However they are worded, all statements below give machine-learned estimates of the named method's results, not calculations or measurements. Some random noise has been added.

Modelling the S interstitial located at the SiGe(001)/TiGe2 boundary (remark: an idealized interface) with ML-estimated r2SCAN, one finds that the dopant segregation energy (positive if the dopant prefers the semiconductor interior to every interface site) is about -2.92 eV.
What does ML-estimated r2SCAN give for the work of adhesion (energy per area to part the interface into relaxed surfaces, leaving the impurity where the energy is lower) of Sn(100) deposited over 11.3 Ti atoms per square nanometre on ZrO2(001) (tetragonal zirconia structure) (remark: not checked against measurements)? about 2.27 J/m².
When Se on the Ge sublattice at the interface of Ge(110) with an overlayer of YSi (CrB type) (remark: an idealized interface) is treated with ML-estimated r2SCAN, the dopant segregation energy (positive if the dopant prefers the semiconductor interior to every interface site) is about -3.1 eV.
For a system consisting of the Sr-on-Ge substitution immediately neighbouring the Ge vacancy in SiGe, ordered as zinc blende (the real alloy is random), the ML-estimated HSE06 defect binding energy (pair and separate parts all uncharged, positive means bound) is about 3.3 eV.
Result for the Sb_Te substitutional defect next to one P atom in place of a host Te atom in zinc-blende CdTe, ML-estimated HSE06 level, pairing energy (isolated neutral defects minus neutral pair, positive if bound): 0.0 eV.
